Surrogate-model predictions

Calculations on cubic NbN(100) with a cubic Au(111) overlayer with ML-r2SCAN+rVV10 yield a W$_{sep}$ of 1.88 J/m2.

Calculations on Pm-3m ScPd3(110) on P41212 SiO2(100) with ML-r2SCAN+rVV10 (remark: this method failed a lab check: work of separation) yield a W$_{sep}$ of 2.63 J/m2.

Calculations on tetragonal Ba$_{2}$ZnN$_{2}$(101) with an orthorhombic CrSBr(001) overlayer with ML-r2SCAN+rVV10 yield a W$_{sep}$ of 0.38 J/m2.

Calculations on I4/mmm WSi2(001) on Im-3m W(111) with ML-r2SCAN+rVV10 yield a W$_{sep}$ of 4.75 J/m2.

With ML-r2SCAN+rVV10, we obtain for monoclinic ZrS$_{3}$(001) with an orthorhombic BiVO$_{4}$(010) overlayer a W$_{sep}$ of 0.24 J/m2.

Calculations on Pb(001) bonded to Hf-terminated HfB$_{2}$(0001) with ML-r2SCAN+rVV10 (remark: this method has passed no lab check, and failed one on pairs that react) yield a W$_{sep}$ of 2.49 J/m2.

With ML-r2SCAN+rVV10, we obtain for Fm-3m NbN(100) on Fdd2 Ba3P4(010) (remark: this method failed a lab check: work of separation) a W$_{sep}$ of 0.85 J/m2.

Calculations on cubic TbTe(100) with a tetragonal RuO$_{2}$(101) overlayer with ML-r2SCAN+rVV10 yield a W$_{sep}$ of 2.39 J/m2.